Machine-learning estimates, not calculations

formula, functional, remark, work of separation per unit area [J/m2]
TaN(10-10) [P-6m2] on top of rhombohedral LiRhO2(10-14), surrogate r²SCAN+rVV10, this method failed a lab check: work of separation, 3.07
AlB2-type YSi2(11-20) on top of tetragonal CuAu(110), surrogate r²SCAN+rVV10, -, 2.23
monoclinic NbTe2(20-1) on top of monoclinic TaSb2(10-1), surrogate r²SCAN+rVV10, -, 0.5
monoclinic ScNbO4(110) on top of SiO2(100) [I-42d], surrogate r²SCAN+rVV10, -, 2.64
hexagonal Nb5N6(0001) on top of cubic VH2(111), surrogate r²SCAN+rVV10, -, 2.19
cubic ZnSe(110) on top of orthorhombic Sr3GeO(100), surrogate r²SCAN+rVV10, -, 1.38
orthorhombic TiSi(210) on top of cubic AuZn(110), surrogate r²SCAN+rVV10, -, 2.22
hexagonal Co(0001) on top of orthorhombic Al4CO4(110), surrogate r²SCAN+rVV10, this method failed a lab check: work of separation, 0.86
B2 ErMg(111) on top of body-centered tetragonal In(101), surrogate r²SCAN+rVV10, -, 2.37
P4/mmm TiAl(101) on P4/mmm Ca3BN3(110), surrogate r²SCAN+rVV10, this method failed a lab check: work of separation, 1.83
P-62m Pd2Si(11-21) on F-43m InAs(110), surrogate r²SCAN+rVV10, this method failed a lab check: work of separation, 1.32
orthorhombic ScGe(010) on top of tetragonal Dy2O2Te(101), surrogate r²SCAN+rVV10, this method failed a lab check: work of separation, 1.25